Q: What does ML-GGA-PBEsol give for Cd4Au4Sb (space group I4/mmm)?
A: The volume per atom is 19.6 A^3/atom.